# Learned estimates of DFT results for real and hypothetical materials

ML-r²SCAN, quasi-harmonic to first order run on BiCr4Se8 in F-43m, no. 216 finished: r²SCAN orientation-averaged coefficient of linear thermal expansion at 300 K = 11.3 ppm/K
ML-r²SCAN+rVV10, quasi-harmonic to first order run on AlTl2Cu2SiAu4Se8 in P-1, no. 2 finished: r²SCAN orientation-averaged coefficient of linear thermal expansion at 300 K = 17.4 ppm/K
ML-r²SCAN run on CsBeVS3 in C2221, no. 20 finished: average linear thermal expansion coefficient at 300 K = 17.0 ppm/K
ML-r²SCAN run on Mg2FeGe2Bi in P3c1, no. 158 finished: average linear thermal expansion coefficient at 300 K = 17.6 ppm/K
ML-r²SCAN, quasi-harmonic to first order run on MgHf2PtN in I4/mcm, no. 140 finished: r²SCAN orientation-averaged coefficient of linear thermal expansion at 300 K = 8.2 ppm/K
ML-r²SCAN, quasi-harmonic to first order run on Cu3Mo3PdRh15Au2 in I4/m, no. 87 finished: r²SCAN orientation-averaged coefficient of linear thermal expansion at 300 K = 9.4 ppm/K
ML-r²SCAN run on WMn2Fe2Ge in Amm2 finished: average linear thermal expansion coefficient at 300 K = 11.1 ppm/K
ML-r²SCAN run on C28H34CoN4O12 in P-1, no. 2 finished: average linear thermal expansion coefficient at 300 K = 16.7 ppm/K
ML-r²SCAN+rVV10, quasi-harmonic to first order run on cesium telluride (Cs2Te) in Pnma, no. 62 finished: r²SCAN orientation-averaged coefficient of linear thermal expansion at 300 K = 29.3 ppm/K
ML-r²SCAN, quasi-harmonic to first order run on SmLa2N3 in P-3m1, no. 164 finished: r²SCAN orientation-averaged coefficient of linear thermal expansion at 300 K = 11.3 ppm/K
ML-r²SCAN run on Fe2Rh in P63/mmc finished: average linear thermal expansion coefficient at 300 K = 10.1 ppm/K
ML-r²SCAN run on SbF3 in Pnma finished: average linear thermal expansion coefficient at 300 K = 30.1 ppm/K
ML-r²SCAN, quasi-harmonic to first order run on Lu2BeC2 in I4/mmm, no. 139 finished: r²SCAN orientation-averaged coefficient of linear thermal expansion at 300 K = 6.5 ppm/K
ML-r²SCAN run on ZnScAlO4 in Imma finished: average linear thermal expansion coefficient at 300 K = 6.6 ppm/K
ML-r²SCAN, quasi-harmonic to first order run on Sm2Bi4IClO8 in C2/c, no. 15 finished: r²SCAN orientation-averaged coefficient of linear thermal expansion at 300 K = 11.4 ppm/K
ML-r²SCAN, quasi-harmonic to first order run on CaGa2Ni7O15 in P-62m, no. 189 finished: r²SCAN orientation-averaged coefficient of linear thermal expansion at 300 K = 6.7 ppm/K
ML-r²SCAN, quasi-harmonic to first order run on Fe3Ru4Ga in Im-3m, no. 229 finished: r²SCAN orientation-averaged coefficient of linear thermal expansion at 300 K = 8.4 ppm/K
ML-r²SCAN run on Pb2CeTiO6 in P4mm, no. 99 finished: average linear thermal expansion coefficient at 300 K = 7.8 ppm/K
ML-r²SCAN, quasi-harmonic to first order run on SiTaSn2 in P-6m2 finished: r²SCAN orientation-averaged coefficient of linear thermal expansion at 300 K = 10.0 ppm/K
ML-r²SCAN, quasi-harmonic to first order run on Sc2N in P-3m1 finished: r²SCAN orientation-averaged coefficient of linear thermal expansion at 300 K = 7.8 ppm/K
ML-r²SCAN+U run on GdTiO3 in Pnma finished: average linear thermal expansion coefficient at 300 K = 8.3 ppm/K
ML-r²SCAN, quasi-harmonic to first order run on praseodymium aluminate (PrAlO3) in Pnma, no. 62 finished: r²SCAN orientation-averaged coefficient of linear thermal expansion at 300 K = 7.5 ppm/K
ML-r²SCAN run on FeSc3 in Pm-3m finished: average linear thermal expansion coefficient at 300 K = 10.8 ppm/K
ML-r²SCAN, quasi-harmonic to first order run on Sc2Cr7N9 in R-3 finished: r²SCAN orientation-averaged coefficient of linear thermal expansion at 300 K = 6.0 ppm/K